Estimates, from a fitted model

In Sn2Ba3I4F6 the ML-estimated temperature of fusion is 880 K at room temperature.